- monolayer SnO in contact with Cu3Au(111): ML-r2SCAN+rVV10 work of separation without relaxation 1.19 J/m^2
- monolayer BiOCl in contact with Cd(0001): ML-r2SCAN+rVV10 work of separation without relaxation 0.31 J/m^2
- monolayer α-In2Se3 (tetrahedral In down) in contact with Ga(010): ML-r2SCAN+rVV10 work of separation without relaxation 0.47 J/m^2
- monolayer BiOCl in contact with Fe(110): ML-r2SCAN+rVV10 work of separation without relaxation 0.65 J/m^2
- monolayer WSe2 in contact with AuAl2(111): ML-r2SCAN+rVV10 work of separation without relaxation 0.49 J/m^2
- monolayer PbI2 in contact with ZrSiSe: ML-r2SCAN+rVV10 work of separation without relaxation 0.21 J/m^2
- monolayer WS2 in contact with IrO2(110): ML-r2SCAN+rVV10 work of separation without relaxation 0.55 J/m^2
- monolayer PtTe2 on NbC(100): ML-r2SCAN+rVV10 work of separation without relaxation 0.88 J/m^2
- monolayer MoTe2 on Nb2CS2: ML-r2SCAN+rVV10 work of separation without relaxation 0.36 J/m^2
- monolayer GaTe in contact with IrTe2: ML-r2SCAN+rVV10 work of separation without relaxation 0.27 J/m^2
- monolayer WSSe (S side down) in contact with AuAl2(111): ML-r2SCAN+rVV10 work of separation without relaxation 0.59 J/m^2
- monolayer PdSe2 in contact with Mo(111): ML-r2SCAN+rVV10 work of separation without relaxation 5.21 J/m^2
- monolayer TiS3 in contact with Pd(111): ML-r2SCAN+rVV10 work of separation without relaxation 1.71 J/m^2
- monolayer PtS2 in contact with Cu(110): ML-r2SCAN+rVV10 work of separation without relaxation 1.43 J/m^2
- monolayer WSi2N4 in contact with Nb(100): ML-r2SCAN+rVV10 work of separation without relaxation 0.79 J/m^2
- monolayer GaS in contact with MoSi2(110): ML-r2SCAN+rVV10 work of separation without relaxation 0.58 J/m^2
- monolayer Bi2Se3 in contact with ZrSiSe: ML-r2SCAN+rVV10 work of separation without relaxation 0.29 J/m^2
- monolayer BiOCl in contact with Ir(100): ML-r2SCAN+rVV10 work of separation without relaxation 0.69 J/m^2
- monolayer PtS2 in contact with Au(111): ML-r2SCAN+rVV10 work of separation without relaxation 0.74 J/m^2
- monolayer BiOBr in contact with VS2: ML-r2SCAN+rVV10 work of separation without relaxation 0.25 J/m^2
- monolayer ZrNCl in contact with ZrSiS: ML-r2SCAN+rVV10 work of separation without relaxation 0.24 J/m^2
- monolayer MoTe2 on Tl(0001): ML-r2SCAN+rVV10 work of separation without relaxation 0.48 J/m^2
- monolayer h-BN in contact with Sb(01-12): ML-r2SCAN+rVV10 work of separation without relaxation 0.29 J/m^2
- monolayer TiS3 in contact with Pt3Sn(111): ML-r2SCAN+rVV10 work of separation without relaxation 1.13 J/m^2